Estimated by a model fitted to DFT

α-Al2O3, Ca on Al's site next to Zn on Al's site
functional: ML-estimated HSE06
remark: shallow levels aren't counted
position of the -1/-2 level above the VBM: 1.85 eV

low quartz (SiO2), Be_Si-V_Si complex
functional: ML-HSE06
remark: shallow levels aren't counted
energy of the -4/-6 transition above the valence band top: 6.27 eV

LaAlO3 (space group R-3c), Ge migration by the interstitial mechanism, rhombohedral, charge 0
functional: ML-predicted r2SCAN
migration energy: 1.03 eV

wurtzite GaN, In on Ga's site next to interstitial O
functional: surrogate HSE06
remark: shallow levels aren't counted
(+1/0) level measured from the valence band maximum: 0.38 eV

zircon (ZrSiO4), Al_Si-Sc_Si complex
functional: ML-HSE06
remark: shallow levels aren't counted
location of ε(+2/+1) above the valence band edge: 0.01 eV

ZrO2 (space group P21/c), Na_i(+1), monoclinic
functional: ML-estimated HSE06
rate-limiting migration barrier: 2.29 eV

HfZrO4 (space group Pc), W on Zr's site next to a vacancy of Hf, an ordered alloy
functional: surrogate HSE06
complex binding energy, W_Zr(-1) + v_Hf(-4) → W_Zr–v_Hf(-5): -0.32 eV

SiC (space group F-43m), +1 state of the P interstitial, 3C
functional: ML-estimated r2SCAN
migration barrier: 1.87 eV

CuAu-I ordered InGaAs2 (space group P-4m2), Ag-on-Ga substitution immediately neighbouring substitutional Be on the Ga site, an ordered alloy
functional: ML-estimated HSE06
E_B (neutral): 0.19 eV

zinc-blende GaAs, diffusing Ta interstitials [+5]
functional: ML-estimated HSE06
rate-limiting migration barrier: 2.44 eV

β-Si3N4, interstitial H next to interstitial Mn
functional: ML-estimated HSE06
binding energy (positive if they attract) (between neutral defects): 2.38 eV

zinc-blende GaP (space group F-43m), Re on Ga's site next to interstitial O
functional: surrogate HSE06
binding energy in the neutral charge state: 0.41 eV

rutile GeO2, H_i defect in the first coordination shell of Mg substituting for Ge
functional: ML-estimated HSE06
binding energy (attraction positive) for Mg_Ge(0) + H_i(+1) → Mg_Ge–H_i(+1): 0.73 eV

w-AlN, substitutional Te on the N sublattice beside O at a N site
functional: ML-HSE06
binding energy associated with O_N(+1) + Te_N(+1) → O_N–Te_N(+2): -0.27 eV

m-HfO2, Al_Hf substitutional defect with one Sr atom in place of a host Hf atom as its nearest neighbour
functional: ML-estimated HSE06
remark: shallow levels aren't counted
transition level above valence band (0/-1): 0.8 eV

Si (space group Fd-3m), vacancy-mediated Zn_Si (V_Si partner) with charge +2, diamond-cubic
functional: ML-r2SCAN
migration enthalpy: 1.32 eV

wurtzite ZnO (space group P63mc), complex of a B atom occupying a Zn site and a S atom occupying an O site
functional: ML-predicted HSE06
binding energy of the complex formed via B_Zn(+1) + S_O(0) → B_Zn–S_O(+1): 0.39 eV

cubic BN, complex of a B vacancy and a Ni interstitial
functional: ML-HSE06
E_B (neutral): 6.25 eV

YF3 (space group Pnma), Pd interstitial in the +1 charge state, orthorhombic
functional: ML-HSE06
long-range migration barrier: 1.17 eV

Ga2O3 (space group C2/m), Cu_Ga–V_Ga pair, q = -4, β-phase
functional: ML-HSE06
migration energy: 1.98 eV

2H-MoS2 (space group P63/mmc), nearest-neighbor pair of a copper atom at an interstitial site and fluorine on the sulfur site
functional: estimated HSE06
binding energy, neutral complex from neutral partners: 0.89 eV

zinc-blende GaSb, one Se atom in place of a host Sb atom next to a single Te atom replacing Sb
functional: surrogate HSE06
pair binding energy (Se_Sb(+1) + Te_Sb(+1) → Se_Sb–Te_Sb(+2)): -0.17 eV

Ge (space group Fd-3m), Cl migration by the vacancy mechanism, diamond-cubic, on Ge's site, paired with a vacancy of Ge, charge +1
functional: ML-predicted r2SCAN
migration energy: 1.93 eV

C (space group Fd-3m), Ni on C's site next to interstitial H
functional: ML-predicted HSE06
remark: shallow levels aren't counted
0/-1 charge-state transition energy above the VBM: 2.51 eV

zinc-blende ZnSe (space group F-43m), C in place of one Se atom next to a Co_i interstitial
functional: estimated HSE06
remark: shallow levels aren't counted
thermodynamic charge transition level (+1/0) from the valence band: 0.38 eV

bixbyite In2O3 (space group Ia-3), one Mo atom in place of a host In atom as a nearest neighbour of a vacancy left by a missing O atom
functional: estimated HSE06
energy lowering upon pairing, Mo_In(+1) + v_O(+2) → Mo_In–v_O(+3): -0.58 eV

BeO (space group P6$_{3}$mc), migration of the vanadium interstitial, wurtzite, charge state +2
functional: surrogate HSE06
migration barrier: 2 eV

zinc-blende CdTe (space group F-43m), Be atom at an interstitial site beside F at a Te site
functional: ML-predicted HSE06
remark: shallow levels aren't counted
position of the +1/0 level above the VBM: 1.5 eV

bixbyite Sc2O3, 1NN complex of a single C atom replacing O with Al occupying one Sc site
functional: surrogate HSE06
remark: shallow levels aren't counted
charge transition level (+6/+4) below the conduction band minimum: 3.66 eV

B1 MgO, interstitial C next to interstitial F
functional: surrogate HSE06
defect-pair binding energy for C_i(+4) + F_i(-1) → C_i–F_i(+3): 2.7 eV

TiN, Co_N–V_N complex, rock-salt
functional: ML-estimated r2SCAN
migration enthalpy: 3.54 eV

litharge-type SnO, Cu substituting for Sn next to a Ta_Sn substitution
functional: surrogate HSE06
remark: shallow levels aren't counted
transition level above valence band (+1/0): 0.05 eV